# ML estimates for possibly hypothetical materials (not first-principles results)

ML-DFT (r2SCAN) gives an amorphous SiO2/HfO2 stack with an oxide layer whose cations are 50% aluminum and 50% yttrium (remark: a learned potential made the glass; this method failed a lab check; the HfO2 is largely crystalline) a threshold-voltage change (ΔVTH) of -0.171 V.
ML-DFT (r2SCAN) predicts that amorphous SiO2/HfO2 with an oxide layer of 50% Be and 50% Lu (remark: a learned potential made the glass; this method failed a lab check; the HfO2 is largely crystalline) has a threshold-voltage change (ΔVTH) of -0.130 V.